compound, space group, case, method, heat-capacity-weighted anharmonic phonon linewidth as a percentage of frequency
Sr2SnO(AsO4)2, Cc, at 300 K, ML-r2SCAN, 3.51
LaScO3, #62, at a temperature of 300 K, ML-r2SCAN, 2.61
ScSb(PO4)2, C2/m, at 300 K, ML-r2SCAN+U, 3.41
Ta2Ir2InSb, #122, at a temperature of 300 K, ML-r2SCAN, 0.34
BaMgV2O7, #62, at a temperature of 300 K, ML-r2SCAN, 5.25
Ca6U3Cu6Se5S10, #4, at a temperature of 300 K, ML-r2SCAN, 3.92
double perovskite Sr2CaTeO6, -, at a temperature of 300 K, ML-r2SCAN+rVV10, 2.57
Na9Ca9Al3Sb4P8, #4, at a temperature of 300 K, ML-r2SCAN, 3.31
AgTiSbO6, C2/c, at 300 K, ML-r2SCAN, 1.68
In2TeSe2, #160, at a temperature of 300 K, ML-r2SCAN+rVV10, 3.05
ordered Cs1.5Na1.5ZnCl6, #49, at a temperature of 300 K, ML-r2SCAN+U+rVV10, 7.60
ordered Hg0.5Mg0.5S, #160, at a temperature of 300 K, ML-r2SCAN+rVV10, 4.05
Zn3CrNiWO9, P21/c, at 300 K, ML-r2SCAN+U, 3.51
RbHgAuAs2, #54, at a temperature of 300 K, ML-r2SCAN+rVV10, 3.94
Ba2PdO3F2, Pnma, at 300 K, ML-r2SCAN, 3.18
ordered BaCuBSe1.5S1.5, #186, at a temperature of 300 K, ML-r2SCAN, 4.62